Approximate values from a learned model for materials that may not exist (not simulated directly).

Within ML-r²SCAN, tetragonal CaO6Sr2Ta [I4/mmm] is found to have a shear modulus μ of 55 GPa.
rhombohedral BGa6SiSr2 [R-3m] was studied in ML-r²SCAN, where its plasma frequency equals 3.89 eV.